* C16H13ClO3S [P-1, no. 2]: ML-r2SCAN+rVV10 crystal binding energy relative to isolated atoms 5.06 eV/atom
* IrCo3FeSm [P-6m2, no. 187]: ML-r²SCAN crystal binding energy relative to isolated atoms 5.18 eV/atom
* Fe5GaSn3 [P63/mcm]: ML-r²SCAN crystal binding energy relative to isolated atoms 3.88 eV/atom
* SnCr2V [Fm-3m, no. 225]: ML-r²SCAN crystal binding energy relative to isolated atoms 3.70 eV/atom
* Ta3C [P63/mmc, no. 194]: ML-r²SCAN crystal binding energy relative to isolated atoms 7.95 eV/atom
* GaZn2CoLa [Cm, no. 8]: ML-r²SCAN crystal binding energy relative to isolated atoms 3.20 eV/atom
* Cu4Zr2In3 [P-3m1, no. 164]: ML-r²SCAN crystal binding energy relative to isolated atoms 4.00 eV/atom
* ZrLa4N5 [I4, no. 79]: ML-r²SCAN crystal binding energy relative to isolated atoms 6.13 eV/atom
* TlLa2F6 [C2/m]: ML-r²SCAN crystal binding energy relative to isolated atoms 5.42 eV/atom
* Zr12B5P5C2 [C2/m, no. 12]: ML-r²SCAN crystal binding energy relative to isolated atoms 6.69 eV/atom
* LiTi4Se8 [R-3m]: ML-r²SCAN crystal binding energy relative to isolated atoms 4.47 eV/atom
* Al2HgNiO5 [C222, no. 21]: ML-r²SCAN crystal binding energy relative to isolated atoms 5.09 eV/atom